Values estimated by a neural network for known or invented materials (not simulated directly):

ML-r2SCAN+rVV10 predicts that orthorhombic PtCa2Sn (Cmcm) has a bulk modulus B of 54 GPa.
ML-r2SCAN+rVV10 with HSE06 band edges gives 1L-MoSe2/HfSiS (remark: this method failed a lab check) an electron Schottky barrier of 0.98 eV.
ML-r2SCAN gives glassy magnesium tellurium titanium oxide (Mg0.5Te0.46Ti0.04O1.5) (remark: a learned potential made the glass) a static relative permittivity εr of 14.4.
ML-HSE06 predicts that Na6AlP3 (P63/m) has a predicted band-gap energy of 1.60 eV.
ML-r2SCAN+rVV10 gives CH2N4 (P1) an elastic shear modulus of 6.9 GPa.
ML-r2SCAN with HSE06's shift gives glassy Sc-Si-O (cation ratio Sc:Si = 83:17) (remark: a learned potential made the glass; this method failed a lab check) a predicted Tauc band gap of 5.59 eV.
ML-r2SCAN gives a crystalline HfScN2 electrode on a-Al2O3, with 4.5 O/nm² at the interface (remark: a learned potential made the glass) an unrelaxed work of separation of 4.76 J m-2.
ML-r2SCAN+rVV10 with HSE06 band edges gives P-3m1 PtSe2(0001) on P-4m2 InGaSb2(100) [zincblende (110)] (remark: this method failed a lab check) an electron Schottky barrier of 0.14 eV.
ML-r2SCAN+rVV10 predicts that the (121) surface of Ba2Zn5Ge3 (Ibam) has a WF of 3.44 eV.
an ML model of a learned potential predicts that glassy S-As-Ge-Se (24 at.% As, 21 at.% Ge and 14 at.% Se, balance S) has a density (d) of 3.32 g/cm3.
ML-PBEsol gives monoclinic Pb3Ir6Sc6K3O26 (Pm) a bulk modulus B of 153 GPa.
ML-r2SCAN predicts that a V3Mo electrode on a-Al2O3 (remark: a learned potential made the glass; this method failed a lab check) has an eWF of 3.89 eV.
an ML model of a learned potential predicts that glassy Se-Ge-Sb (31 at.% Ge and 17 at.% Sb, balance Se) has a density (d) of 4.84 g/cm3.
ML-RPBE gives a (010) slab of monoclinic lanthanum oxysulfate (C2/c) a RPBE adsorption energy of S of 0.89 eV.
ML-PBEsol predicts that the (001) surface of CrSn2 (Fddd) has a surface energy σ of 0.99 J m-2.
ML-HSE06 gives monoclinic Ag5YTe4 (P2/c) a high-frequency dielectric constant of 10.3.
ML-r2SCAN with HSE06's shift predicts that glassy Te-Se-S-Ge (29 at.% Se, 16 at.% S and 14 at.% Ge, balance Te) (remark: a learned potential made the glass; this method failed a lab check) has a predicted Tauc band gap of 0.94 eV.
ML-r2SCAN+rVV10 predicts that glassy hafnium scandium aluminum titanium oxide (Hf0.33Sc0.27Al0.22Ti0.18O1.755) (remark: a learned potential made the glass) has a formation energy per atom of -3.58 eV per atom.
ML-HSE06 gives monoclinic ordered Mg0.8Zn0.2O (C2/c) a predicted band-gap energy of 5.32 eV.
ML-r2SCAN+rVV10 with HSE06 band edges predicts that P4/nmm TmOI(001) on Fd-3m Ge(110) (remark: 4f levels left out) has a valence band offset ΔEv (positive if lower in the substrate) of -2.17 eV.
ML-r2SCAN predicts that glassy hafnium aluminum zirconium titanium oxide (Hf0.43Al0.34Zr0.18Ti0.05O1.83) (remark: a learned potential made the glass) has a static relative permittivity εr of 16.9.
ML-r2SCAN predicts that a BaZr electrode on a-ZrO2 (remark: a learned potential made the glass) has an unrelaxed work of separation of 2.87 J m-2.
ML-r2SCAN+rVV10 with HSE06 band edges gives NbO(100) (Pm-3m) on a HfZrO4(001) (P-1) [baddeleyite (001)] substrate (remark: this method failed a lab check) an electron Schottky barrier of 1.12 eV.
ML-r2SCAN gives hexagonal molybdenum monocarbide (P63mc) a r2SCAN plasma frequency of 3.92 eV.
ML-r2SCAN gives a neutral Ti vacancy in Sn7TiO16 (Immm) (Ti-rich) a formation energy E_f of 16.27 eV.
ML-r2SCAN gives triclinic Zn3Zr2Ca9O16 (P1) a predicted band-gap energy of 3.75 eV.
ML-r2SCAN predicts that tetragonal GaMgGd3Si3O10N2 (I41/a) has a bulk modulus B of 177 GPa.
ML-r2SCAN predicts that hexagonal ordered Al0.75In0.25As0.5P0.5 (P63) (for T = 300 K) has a lattice contribution to thermal conductivity in the isotopically pure limit of 25.7 W/(m·K).
ML-r2SCAN with HSE06 band edges gives a Rh2Si contact to 3C-SiC(001) (remark: this method failed a lab check) an electron Schottky barrier of 0.71 eV.
ML-r2SCAN gives hexagonal Ni2Gd3Li3Ge (P-62m) a predicted band-gap energy of 0.00 eV.
ML-r2SCAN+rVV10 with HSE06 band edges gives a S monovacancy in rhombohedral Ga26CdP26S (R3m) (remark: further charges may be stable) a (0/−) CTL above the VBM of 1.52 eV.
ML-HSE06 gives monoclinic AuSnV2O7 (Cc) a high-frequency dielectric constant of 4.80.